All results below come from a machine-learned surrogate that estimates what the named method would give; none is a calculation or measurement. Some random noise has been added.

When a defect pair in wurtzite ZnO with the F_O substitutional defect next to Nb at a site normally held by Zn is treated with ML-HSE06, the pair binding energy (energy of the isolated neutral defects minus that of the neutral pair) is -0.75 eV.
ML-HSE06 puts the complex binding energy (sum of the two neutral formation energies minus that of the neutral pair) for the nearest-neighbour configuration of interstitial Ta and Hf at a site normally held by Al in θ-Al2O3 at 0.4 eV.
If you need the pair binding energy (neutral charge states, negative if unbound) for Se substituting for Ge directly beside Mg occupying one Ge site in SiGe, ML-HSE06 gives about 1.84 eV.
Here the neutral-pair binding energy for the nearest-neighbour configuration of a single Hf interstitial and Pt at a site normally held by Si in hafnon, HfSiO4 is given by ML-HSE06 as 9.7 eV.
The ML-HSE06 prediction for the binding energy (energy released when two neutral defects form a neutral pair) of the Ca_Ga substitutional defect and an extra Ta atom between lattice sites in adjacent positions in the In0.5Ga0.5As, with In and Ga in alternate (001) planes (the real alloy is mostly random) lattice is 1.4 eV.
If you need the interfacial work of separation for an overlayer of Ir(001) on TiO2(100) (rutile structure) with a sheet density of 2.5e14 N atoms per cm² at the buried interface (remark: not checked against measurements), ML-r2SCAN gives 0.62 J/m².
Modelling the amorphous Ta0.9Nb0.1O2.5/Si(001) interface with substitutional C on the Si site (remark: an idealized interface; a learned potential made the glass) with ML-r2SCAN, one finds that the best-site segregation energy is about -1.6 eV.
The predicted cumulative binding energy for a vacancy decorated with two Mg and two N on adjacent substitutional sites in Ge (Fd-3m) (remark: all defects neutral), using ML-HSE06, is 4.5 eV.
